Surrogate-model predictions

| Formula | Theory | Remark | Work of separation [J/m²] |
|---|---|---|---|
| P63/mmc V2AlC(0001) on I4/m XeIF7(001) | ML-r2SCAN+rVV10 | this method failed a lab check: work of separation | 3.9 |
| Cmcm FeAl6(100) on Pnnm CaCl2(010) | ML-r2SCAN+rVV10 | this method failed a lab check: work of separation | 0.5 |
| R-3m Cs2O(0001) on C2/c BiVO4(010) | ML-r2SCAN+rVV10 | - | 0.6 |
| TiAl(101) on TiB(210) (FeB structure) | ML-r2SCAN+rVV10 | this method has passed no lab check, and failed one on pairs that react | 4 |
| R-3c LaCuO3(01-12) on Fm-3m Co(110) | ML-r2SCAN+rVV10 | - | 3.9 |
| rock salt-structured NbC(110) covered by Ga(010) | ML-r2SCAN+rVV10 | this method has passed no lab check, and failed one on pairs that react | 2.8 |
| Fm-3m Cu(100) on top of Fm-3m PbF2(111) | ML-r2SCAN+rVV10 | this method failed a lab check: work of separation | 0.7 |
| Fm-3m HfB12(111) on top of Pmmn Cu3Al(100) | ML-r2SCAN+rVV10 | - | 4.1 |